Neural-network predictions (not first-principles results).

ML-r2SCAN and r2SCAN+rVV10 gives LiCu2Cd2In3Se8 (Pmm2) a static permittivity of 11.5.
ML-DFT (r2SCAN) gives Sr2MgAu3In4 (P-4m2) an energy of formation of -0.58 eV/atom.
ML-r2SCAN+rVV10 gives B22.3Si17.5O43.3N16.8 glass (remark: a learned potential made the glass) a Young's modulus of 67 GPa.
ML-HSE06 with spin–orbit coupling gives the junction between Zn0.375Cd0.625S0.0625Se0.9375 and InAsSb (Sb content 6.25%), pseudomorphic on InAs(001) (remark: this method failed a lab check) a hole barrier from the first layer into the second of -0.78 eV.
ML-hybrid DFT (HSE06) gives Sr2BeSi2O7 (P42/mnm) a predicted band gap of 6.62 eV.
ML-r2SCAN+rVV10 gives a two-layer GeTaSe4 slab (remark: this method failed a lab check) a work of separation of 0.325 J/m².
ML-r2SCAN+rVV10 with HSE06 band edges predicts that a Fm-3m Ac(110) contact on P4/nmm WO3(001) (remark: this method failed a lab check) has an electron barrier of -0.96 eV.
ML-DFT (r2SCAN) gives silicon-tellurium-selenium glass (27 at.% Si, 29 at.% Te and 44 at.% Se) (remark: a learned potential made the glass) a static dielectric constant of 7.9.
ML-DFT (r2SCAN) predicts that the (0001) ditantalum nitride surface (P-3m1) has a surface energy of 2.61 J/m2.
an ML model of a learned potential gives germanium-arsenic-sulfur glass (39 at.% Ge, 24 at.% As and 37 at.% S) a density of 3.86 g/cm³.
ML-r2SCAN+rVV10 predicts that a two-layer MgSiTe3 slab (remark: this method failed a lab check) has a work of separation of 0.244 J/m².
ML-DFT (r2SCAN) predicts that ScRu on 3C-SiC(001) has an interface energy of 0.93 J/m².
ML-r2SCAN+rVV10 with HSE06 band edges predicts that the interface between Cu(111) and SrHfO3(001) has an electron barrier of 2.14 eV.
ML-RPBE gives the (10-1) InSb2Te3 surface (C2/m) an adsorption energy of O by RPBE of 0.92 eV.
ML-r2SCAN+rVV10 predicts that the (120) Bi2SiS5 surface (P-1) (from the bulk band edges) has an ionization energy of 6.11 eV.
ML-r2SCAN+rVV10 predicts that amorphous N33H42Si25 at 2.412 g/cm³ (remark: a learned potential made the glass) has a formation energy of -0.62 eV/atom.
ML-DFT (r2SCAN) gives the neutral aluminum vacancy (V_Al) in RhAl3 (Pnma) (Al-rich) a defect formation energy of 1.50 eV.
ML-DFT (r2SCAN) gives Sr3Au8Bi (R3m) a plasma frequency of 2.87 eV.
ML-r2SCAN with HSE06 band edges predicts that the nitrogen vacancy (V_N) in Ca2TaN3 (C2/m) (remark: further charges may be stable) has a transition level above valence band (+1/0) of 1.62 eV.
ML-DFT (r2SCAN) gives BaPt2Al3 (Cmcm) a plasma frequency of 3.32 eV.
ML-r2SCAN+rVV10 gives Si3H7N3O5 (C2/m) a predicted band gap of 5.63 eV.
ML-r2SCAN+rVV10 predicts that P-Ca-Al-Li-O glass (cation ratio P:Ca:Al:Li = 43:37:14:6) (remark: a learned potential made the glass) has a formation energy of -2.99 eV/atom.
ML-DFT (r2SCAN) predicts that the (112) IrPt2Zn8 surface (Immm) has a surface energy of 1.20 J/m2.
ML-r2SCAN+rVV10 with HSE06 band edges gives C2/c LuNbO4(010) on a Fm-3m ZrS2(111) substrate a valence offset (film less substrate) of -2.55 eV.
ML-r2SCAN+rVV10 predicts that germanium-antimony-selenium glass (14 at.% Ge, 12 at.% Sb and 74 at.% Se) (remark: a learned potential made the glass) has a Young's modulus of 14.9 GPa.
ML-r2SCAN+rVV10 with HSE06 band edges predicts that F-43m LiAlGe(110) on an I4/mmm Ba2SnO4(001) substrate has a valence offset (film less substrate) of 3.68 eV.
ML-DFT (r2SCAN) gives the (010) CoNi4V4Te surface (Cmcm) an adsorption energy of H by r2SCAN of -0.13 eV.
ML-PBE0 predicts that Bi2SnO5 (Cmc21) (remark: without LO-TO splitting) has a top optical phonon of 770 cm-1.
ML-hybrid DFT (HSE06) gives Ba2CeThP4 (P2/m) a predicted band gap of 0.82 eV.
ML-DFT (r2SCAN) predicts that Li8ScGaCl7F7 (F-43m) has a hole mass of 3.9 m_e.
ML-r2SCAN with hybrid band edges predicts that amorphous Si0.6Be0.4O1.6 on 4H-SiC (remark: a learned potential made the glass; this method failed a lab check) has an electron barrier of 2.68 eV.
ML-r2SCAN with HSE06 band edges predicts that an oxygen self-interstitial (O_i) in Be2B2O5 (C2/c) (remark: further charges may be stable) has a transition level above valence band (+1/0) of 1.24 eV.